Machine-learning estimates, not calculations

We ran surrogate r2SCAN+rVV10 on NiSi2(111) [Fm-3m] on ZnF2(100) [P42/mnm] (remark: this method failed a lab check: work of separation) and found that its work of separation is 0.92 J/m². When Pm-3m TmIn3(110) on P63/mmc Ho(0001) is calculated with surrogate r2SCAN+rVV10, the work of separation is 2.61 J/m². When Ti3Al(20-21) [P63/mmc] on CaSnF6(01-12) [R-3] is calculated with surrogate r2SCAN+rVV10 (remark: this method failed a lab check: work of separation), the work of separation is 2.58 J/m². When Ir(001) on TiAl-ended Ti3AlC(001) (antiperovskite structure) is calculated with surrogate r2SCAN+rVV10 (remark: this method has passed no lab check, and failed one on pairs that react), the work of separation is 5.52 J/m².